Estimates for ideal, clean interfaces

{"formula": "Co₂FeAl(111) deposited on TaSe₃(001)", "xc": "ML-estimated r²SCAN+rVV10", "work of separation [J m-2]": 2.38}
{"formula": "V₂C(110) deposited on NaH(100)", "xc": "ML-estimated r²SCAN+rVV10", "remark": "this method failed a lab check: work of separation", "work of separation [J m-2]": 1.13}
{"formula": "P6/mmm YbSi2(10-11) on P-6m2 TaN(11-20)", "xc": "ML-estimated r²SCAN+rVV10", "work of separation [J m-2]": 2.6}
{"formula": "PbS(100) deposited on BiPO₄(101̄0)", "xc": "ML-estimated r²SCAN+rVV10", "work of separation [J m-2]": 0.32}
{"formula": "PtAl(100) deposited on Ta₃B₂(100)", "xc": "ML-estimated r²SCAN+rVV10", "work of separation [J m-2]": 3.66}
{"formula": "CuPd(110) on LiF(110) (rock salt structure)", "xc": "ML-estimated r²SCAN+rVV10", "remark": "this method failed a lab check: a work of adhesion's change between two substrates", "work of separation [J m-2]": 0.67}
{"formula": "CuAu(101)/β-YF3-structured YF₃(010)", "xc": "ML-estimated r²SCAN+rVV10", "remark": "this method failed a lab check: a work of adhesion's change between two substrates", "work of separation [J m-2]": 0.38}
{"formula": "ZnF₂(100) deposited on SrIn₂O₄(001)", "xc": "ML-estimated r²SCAN+rVV10", "work of separation [J m-2]": 1.9}
{"formula": "Immm Na2PtO2(011) on I-42d CuAlS2(110)", "xc": "ML-estimated r²SCAN+rVV10", "work of separation [J m-2]": 0.77}
{"formula": "Li(110)/FeSi-structured RhSi(110)", "xc": "ML-estimated r²SCAN+rVV10", "remark": "this method has passed no lab check, and failed one on pairs that react", "work of separation [J m-2]": 2.43}
{"formula": "Ni(110) deposited on KCuO₂(110)", "xc": "ML-estimated r²SCAN+rVV10", "remark": "this method failed a lab check: work of separation", "work of separation [J m-2]": 1.46}
{"formula": "NaH(100) deposited on SrMnO₃(100)", "xc": "ML-estimated r²SCAN+rVV10", "work of separation [J m-2]": 1.51}